Surrogate-model predictions

When an orthorhombic MgGeN$_{2}$(010)/cubic ZnS(100) junction is calculated with ML-predicted r2SCAN+rVV10, the work of separation is 1.71 J/m².
When P42/mmc PtS(100) on F-43m ZnTe(110) is calculated with ML-predicted r2SCAN+rVV10, the work of separation is 0.84 J/m².
We ran ML-predicted r2SCAN+rVV10 on a fcc Pt(111)/cubic SrO(100) junction (remark: this method failed a lab check: work of separation) and found that its work of separation is 1.18 J/m².
When a cubic NiAl(110)/tetragonal CdSnAs$_{2}$(100) junction is calculated with ML-predicted r2SCAN+rVV10 (remark: this method failed a lab check: work of separation), the work of separation is 1.46 J/m².
We ran ML-predicted r2SCAN+rVV10 on a hexagonal YGa$_{2}$(10$\bar{1}$1)/A15 Nb$_{3}$Au(100) junction and found that its work of separation is 3.1 J/m².
When a cubic TbNiSb(110)/orthorhombic MgB$_{4}$(101) junction is calculated with ML-predicted r2SCAN+rVV10, the work of separation is 2.06 J/m².
When NiAl(110) on BeO(11−20) (wurtzite structure) is calculated with ML-predicted r2SCAN+rVV10 (remark: this method failed a lab check: a work of adhesion's change between two substrates), the work of separation is 0.5 J/m².
We ran ML-predicted r2SCAN+rVV10 on Pm-3n Mo3Ga(111) on Pm-3n W(111) and found that its work of separation is 6.33 J/m².
We ran ML-predicted r2SCAN+rVV10 on Pnma ZrPtGe(100) on Pm-3m KZnF3(110) (remark: this method failed a lab check: work of separation) and found that its work of separation is 2.13 J/m².
When a fcc Cu(110)/orthorhombic BaGeO$_{3}$(001) junction is calculated with ML-predicted r2SCAN+rVV10 (remark: this method failed a lab check: work of separation), the work of separation is 0.85 J/m².
We ran ML-predicted r2SCAN+rVV10 on an orthorhombic Ru$_{2}$Si(010)/tetragonal RbAlF$_{4}$(001) junction (remark: this method failed a lab check: work of separation) and found that its work of separation is 0.21 J/m².
We ran ML-predicted r2SCAN+rVV10 on Cmcm Zr3AlN(010) on Pnma SrNbO3(100) and found that its work of separation is 2.63 J/m².
We ran ML-predicted r2SCAN+rVV10 on Pm-3m LaPd3(110) on Pnma LaYO3(110) (remark: this method failed a lab check: work of separation) and found that its work of separation is 1.44 J/m².
We ran ML-predicted r2SCAN+rVV10 on a hexagonal K$_{3}$Sb(0001)/trigonal HfS$_{2}$(0001) junction and found that its work of separation is 0.54 J/m².
We ran ML-predicted r2SCAN+rVV10 on Fd-3m PrMg2(111) on Fm-3m Ca(110) and found that its work of separation is 1.32 J/m².
When P-421c Pd4Se(100) on Pnma SrRuO3(100) is calculated with ML-predicted r2SCAN+rVV10, the work of separation is 2.06 J/m².
When an orthorhombic BaZnF$_{4}$(110)/monoclinic LaTaO$_{4}$(001) junction is calculated with ML-predicted r2SCAN+rVV10, the work of separation is 1.79 J/m².
We ran ML-predicted r2SCAN+rVV10 on a fcc Cu(110)/InSe(0001) [P6$_{3}$/mmc] junction (remark: this method failed a lab check: work of separation) and found that its work of separation is 0.92 J/m².
When Fd-3m LaPt2(110) on Pm-3m SrTl(110) is calculated with ML-predicted r2SCAN+rVV10, the work of separation is 2.09 J/m².
When Fd-3m HfMo2(100) on Pm-3m NdZn(100) is calculated with ML-predicted r2SCAN+rVV10, the work of separation is 3.93 J/m².
When a hexagonal Hf$_{5}$Ge$_{3}$(10$\bar{1}$0)/ilmenite-type CaSnO$_{3}$(10$\bar{1}$4) junction is calculated with ML-predicted r2SCAN+rVV10 (remark: this method failed a lab check: work of separation), the work of separation is 3.17 J/m².
When a hcp Os(0001)/D8m V$_{5}$Si$_{3}$(101) junction is calculated with ML-predicted r2SCAN+rVV10, the work of separation is 5.34 J/m².
We ran ML-predicted r2SCAN+rVV10 on an orthorhombic Sb$_{2}$S$_{3}$(100)/tetragonal AlInP$_{2}$(112) [zincblende (110)] junction and found that its work of separation is 0.43 J/m².
When the interface between Al(001) and KTaO$_{3}$(110) is calculated with ML-predicted r2SCAN+rVV10 (remark: this method failed a lab check: a work of adhesion's change between two substrates), the work of separation is 1.12 J/m².
We ran ML-predicted r2SCAN+rVV10 on an orthorhombic Cu$_{2}$SnTe$_{3}$(101)/MAX-phase Zr$_{2}$InN(0001) junction and found that its work of separation is 2.66 J/m².
We ran ML-predicted r2SCAN+rVV10 on Fm-3m LaBi(100) on Pnma PdSi(101) and found that its work of separation is 1.51 J/m².
When a β-TeO$_{3}$(01$\bar{1}$2)/cuprite Cu$_{2}$O(110) junction is calculated with ML-predicted r2SCAN+rVV10, the work of separation is 1.99 J/m².
When P4/nmm ThOS(001) on P21/c Ba2Bi2O5(100) is calculated with ML-predicted r2SCAN+rVV10, the work of separation is 0.69 J/m².
We ran ML-predicted r2SCAN+rVV10 on a cubic CoGa(111)/rhombohedral KLuS$_{2}$(0001) junction (remark: this method failed a lab check: work of separation) and found that its work of separation is 0.48 J/m².
We ran ML-predicted r2SCAN+rVV10 on a hexagonal Be(0001)/D8m V$_{5}$Si$_{3}$(101) junction and found that its work of separation is 3.3 J/m².
We ran ML-predicted r2SCAN+rVV10 on an antifluorite Rh$_{2}$P(100)/orthorhombic Sb$_{2}$S$_{3}$(100) junction (remark: this method failed a lab check: work of separation) and found that its work of separation is 2.57 J/m².
We ran ML-predicted r2SCAN+rVV10 on a tetragonal Ni$_{2}$B(101)/hexagonal PdTe(10$\bar{1}$0) junction and found that its work of separation is 2.2 J/m².